Surrogate-model predictions for materials that may not exist (not calculations)

* Bi2O2Se (101) (I4/mmm) on an Ag2BaS2 (0001) (P-3m1) substrate: ML-r2SCAN+rVV10 with HSE06 band edges hole barrier from Bi2O2Se into Ag2BaS2 0.0 eV
* CoCr2O4 (110) (Fd-3m) on a CdO (100) (Fm-3m) substrate: ML-r2SCAN+rVV10 with HSE06 band edges hole barrier from CoCr2O4 into CdO 0.4 eV